Estimated by a model fitted to DFT

1. Hf0.5Zr0.5O2 in hafnia's polar orthorhombic form, with Hf and Zr in alternate (001) planes, Ga substituting for Zr as a nearest neighbour of the La_Zr substitutional defect: ML-predicted HSE06 complex binding energy with E_F at mid-gap 0.13 eV
2. bulk hexagonal BN, F on the N sublattice and Be substituting for B side by side: surrogate HSE06 (remark: shallow levels aren't counted) E_C − ε(+1/0) 1.77 eV
3. 3C-SiC in F-43m, nearest-neighbour pair of substitutional O on the Si site and one N atom in place of a host Si atom: ML-predicted HSE06 binding energy for all-neutral constituents 1.31 eV
4. BeO, Y_i with charge +3, wurtzite: surrogate r2SCAN activation energy for migration 2.22 eV
5. monoclinic HfO2 in P21/c, Sc on Hf's site next to interstitial vanadium (V, which isn't a vacancy): ML-estimated HSE06 (remark: shallow levels aren't counted) (0/+) level relative to the valence band maximum 3.56 eV
6. α-quartz SiO2, Y on the Si sublattice as a nearest neighbour of the Mg_Si substitutional defect: ML-HSE06 reaction energy gain for Mg_Si(0) + Y_Si(-1) → Mg_Si–Y_Si(-1) 2.32 eV
7. MgO, O-site P with an adjacent O vacancy in the +3 charge state, rock-salt: ML-estimated HSE06 migration enthalpy 2.57 eV
8. fluorite CeO2, complex of silver substituting for cerium and manganese replacing a cerium atom: ML-predicted HSE06 (remark: shallow levels aren't counted) transition level above valence band (0/-1) 1.17 eV
9. fluorite CaF2, complex of Re on the Ca sublattice and Ca substituting for F at nearest-neighbour separation: surrogate HSE06 (remark: shallow levels aren't counted) transition level above valence band (-2/-3) 9.28 eV
10. beta-Si3N4, complex of a Ba_Si substitution and In replacing a Si atom: estimated HSE06 energy lowering upon pairing, Ba_Si(-1) + In_Si(-1) → Ba_Si–In_Si(-2) -0.11 eV
11. wurtzite GaN in P63mc, Ca on Ga's site next to La on Ga's site: estimated HSE06 (remark: shallow levels aren't counted) charge transition level (+1/0) below the conduction band minimum 2.98 eV
12. w-AlN, Si on the Al sublattice directly beside the Sn_Al substitutional defect: surrogate HSE06 energy gain upon Si_Al(+1) + Sn_Al(-1) → Si_Al–Sn_Al(0) 0.81 eV
13. zinc-blende SiGe, extra Fe atom between lattice sites as a nearest neighbour of a single P atom replacing Si, an ordered alloy: ML-estimated HSE06 fixed-charge binding energy for P_Si(+1) + Fe_i(0) → P_Si–Fe_i(+1) 0.03 eV
14. diamond cubic Si in Fd-3m, nearest-neighbor pair of tin in place of one silicon atom and an Au_Si substitution: estimated HSE06 (remark: shallow levels aren't counted) energy of the +1/0 transition above the valence band top 0.26 eV
15. 2H-MoS2, chlorine replacing a sulfur atom paired with a lithium atom at an interstitial site: ML-estimated HSE06 binding energy (positive if they attract) (Fermi level at the conduction band's bottom) 0.09 eV
16. α-quartz GeO2 in P3121, nearest-neighbor pair of interstitial Cu and the Ge vacancy: estimated HSE06 pair binding energy at total charge 0 3.51 eV
17. CdTe, -1 state of Cd-site Hf with an adjacent Cd vacancy, zinc-blende: surrogate HSE06 migration barrier 1.46 eV
18. alpha-Al2O3 in R-3c, C on O's site next to interstitial Co: ML-estimated HSE06 (remark: shallow levels aren't counted) ε(+8/+6) − E_V 0.63 eV
19. In2O3 in Ia-3, -1 state of the I interstitial, bixbyite: ML-HSE06 long-range migration barrier 1.63 eV
20. zinc-blende GaAs, Cl on As's site next to interstitial Li: surrogate HSE06 binding energy of the -1 complex 0.35 eV
21. tetragonal HfSiO4 in I41/amd, No. 141, migration of the vanadium interstitial, zircon-type, q=0: ML-r²SCAN migration barrier 0.84 eV
22. rhombohedral LaAlO3 in R-3c, Sc-on-Al substitution next to a single Ba atom replacing La: ML-estimated HSE06 defect-pair binding energy for Ba_La(-1) + Sc_Al(0) → Ba_La–Sc_Al(-1) 0.03 eV
23. crystalline InGaZnO4, with Ga and Zn ordered in rows, nearest-neighbour pair of the Ti_Ga substitutional defect and the O vacancy: ML-predicted HSE06 (remark: shallow levels aren't counted) +3/+1 charge-state transition energy above the VBM 2.3 eV
24. zinc-blende InP, first-neighbour pair formed by an empty P lattice site and the Sb-on-In substitution: ML-predicted HSE06 neutral-state association energy 1.62 eV